Task: estimate the ML-r²SCAN shifted to the HSE06 gap result for Na2Cd2MnH8 (Pbam).
Answer: real part of the refractive index for E ∥ c at 589 nm 2.15

Task: estimate the ML-r²SCAN+rVV10 shifted to the HSE06 gap result for BeAl$_4$S$_7$ (C2).
Answer: real part of the refractive index for E ∥ c at 589 nm 2.25

Q: What does ML-r²SCAN shifted to the HSE06 gap give for RhNSe (Pmn2$_1$)?
A: The real part of the refractive index for E ∥ c at 589 nm is 4.49.

Q: What does ML-r²SCAN shifted to the HSE06 gap + SOC give for YSbOSe2 (P-1)?
A: The real part of the refractive index for E ∥ c at 589 nm is 3.41.

Q: What does ML-r²SCAN shifted to the HSE06 gap give for Mg$_3$TeSe$_2$ (C2/c)?
A: The real part of the refractive index for E ∥ c at 589 nm is 2.65.

Q: What does ML-r²SCAN shifted to the HSE06 gap give for Ba$_2$CuO$_2$Cl (R$\bar{3}$m)?
A: The real part of the refractive index for E ∥ c at 589 nm is 1.84.

Task: estimate the ML-r²SCAN shifted to the HSE06 gap + SOC result for Ca(OH)I (Pnma).
Answer: real part of the refractive index for E ∥ c at 589 nm 1.91

Q: What does ML-r²SCAN shifted to the HSE06 gap give for AlO(OH) (Pmn21)?
A: The real part of the refractive index for E ∥ c at 589 nm is 1.69.

Q: What does ML-r²SCAN+rVV10 shifted to the HSE06 gap give for C$_8$H$_8$Cl$_4$S$_4$Pt (Cmce)?
A: The real part of the refractive index for E ∥ c at 589 nm is 2.16.

Q: What does ML-r²SCAN shifted to the HSE06 gap give for BeB$_2$ON$_2$ (Cc)?
A: The real part of the refractive index for E ∥ c at 589 nm is 1.96.

Q: What does ML-r²SCAN+rVV10 shifted to the HSE06 gap give for Tl$_2$AgCuBr$_4$ (Pmn2$_1$)?
A: The real part of the refractive index for E ∥ c at 589 nm is 2.32.

Task: estimate the ML-r²SCAN shifted to the HSE06 gap result for NaYS$_2$ (R$\bar{3}$m).
Answer: real part of the refractive index for E ∥ c at 589 nm 2.21

Q: What does ML-r²SCAN shifted to the HSE06 gap give for GdAsSe$_4$ (I4$_1$/acd)?
A: The real part of the refractive index for E ∥ c at 589 nm is 3.36.

Q: What does ML-r²SCAN shifted to the HSE06 gap + SOC give for Cs$_3$Bi$_2$Cl$_9$ (P321)?
A: The real part of the refractive index for E ∥ c at 589 nm is 2.04.

Task: estimate the ML-r²SCAN shifted to the HSE06 gap result for La(OLi)3 (P63/m).
Answer: real part of the refractive index for E ∥ c at 589 nm 1.85

Task: estimate the ML-r²SCAN shifted to the HSE06 gap result for Na$_2$LiTa$_2$NbO$_9$ (R3c).
Answer: real part of the refractive index for E ∥ c at 589 nm 2.12

Q: What does ML-r²SCAN shifted to the HSE06 gap give for CaCuSF (P4/nmm)?
A: The real part of the refractive index for E ∥ c at 589 nm is 2.24.

Q: What does ML-r²SCAN shifted to the HSE06 gap give for Sm$_2$Sr$_2$GeO$_7$ (P$\bar{4}$2$_1$m)?
A: The real part of the refractive index for E ∥ c at 589 nm is 1.88.

Q: What does ML-r²SCAN+U shifted to the HSE06 gap give for FrNa$_3$Ni$_2$O$_4$ (I4/mmm)?
A: The real part of the refractive index for E ∥ c at 589 nm is 1.91.

Q: What does ML-r²SCAN+U shifted to the HSE06 gap give for Na$_6$Fe$_2$Co$_3$Sb$_3$F$_{30}$ (C2/c)?
A: The real part of the refractive index for E ∥ c at 589 nm is 1.55.

Q: What does ML-r²SCAN+U shifted to the HSE06 gap give for FeWO$_3$F$_2$ (P4$_2$/mcm)?
A: The real part of the refractive index for E ∥ c at 589 nm is 1.95.

Task: estimate the ML-r²SCAN+U shifted to the HSE06 gap result for LaMgTi$_2$Al$_{11}$CuO$_{23}$ (P6$_3$mc).
Answer: real part of the refractive index for E ∥ c at 589 nm 1.86

Task: estimate the ML-r²SCAN shifted to the HSE06 gap + SOC result for SiGeS$_3$ (P2$_1$2$_1$2$_1$).
Answer: real part of the refractive index for E ∥ c at 589 nm 2.62

Task: estimate the ML-r²SCAN+rVV10 shifted to the HSE06 gap result for Mg$_2$SeS (P3m1).
Answer: real part of the refractive index for E ∥ c at 589 nm 2.11

Q: What does ML-r²SCAN shifted to the HSE06 gap give for V$_3$Nb$_3$O$_6$(TiO$_3$)$_2$ (P$\bar{1}$)?
A: The real part of the refractive index for E ∥ c at 589 nm is 3.08.

Q: What does ML-r²SCAN+rVV10 shifted to the HSE06 gap give for CsLa$_2$I$_7$ (Cmmm)?
A: The real part of the refractive index for E ∥ c at 589 nm is 2.15.

Task: estimate the ML-r²SCAN+rVV10 shifted to the HSE06 gap result for Na$_3$Ag$_3$As$_2$ (R$\bar{3}$m).
Answer: real part of the refractive index for E ∥ c at 589 nm 3.83

Q: What does ML-r²SCAN+rVV10 shifted to the HSE06 gap give for KSrLaCl$_6$ (P$\bar{3}$1c)?
A: The real part of the refractive index for E ∥ c at 589 nm is 1.61.

Q: What does ML-r²SCAN shifted to the HSE06 gap give for Ba$_2$HgP$_2$ (Cmc2$_1$)?
A: The real part of the refractive index for E ∥ c at 589 nm is 3.76.

Task: estimate the ML-r²SCAN shifted to the HSE06 gap result for Mg$_2$CdTeO$_6$ (R3).
Answer: real part of the refractive index for E ∥ c at 589 nm 1.89

Q: What does ML-r²SCAN+rVV10 shifted to the HSE06 gap give for TeP$_8$Se$_7$O$_4$ (C2)?
A: The real part of the refractive index for E ∥ c at 589 nm is 2.79.

Q: What does ML-r²SCAN+rVV10 shifted to the HSE06 gap give for Ge$_3$O$_2$F$_2$ (Pnma)?
A: The real part of the refractive index for E ∥ c at 589 nm is 2.07.